Estimated by a model fitted to DFT

ML-estimated HSE predicts that substitutional fluorine on the oxygen site neighboring an interstitial nickel atom (F_O–Ni_i) in monoclinic HfO2 (P21/c, No. 14) (remark: shallow levels aren't counted) has a charge-state transition level (+1/0) referenced to the VBM of 4.98 eV.